Estimated by a model fitted to DFT

- wurtzite BeO [P63mc], Ge on Be's site next to Nb on Be's site: surrogate DFT-HSE06 (remark: shallow levels aren't counted) (2−/3−) triple acceptor level below the conduction band 1.08 eV